Estimates for ideal, clean interfaces

compound & method & remark & work of separation [J/m²] \\
\hline
Fm-3m Th(111) on Fm-3m Cu(100) & ML-estimated r2SCAN+rVV10 & - & 2.99 \\
P21/c Pd7Se2(001) on I41/amd TiO2(101) & ML-estimated r2SCAN+rVV10 & this method failed a lab check: work of separation & 0.69 \\